{"formula": "orthorhombic Au3 Pd2 Si1", "sg": "C222_1", "xc": "ML-r2SCAN", "bulk elastic modulus [GPa]": 153}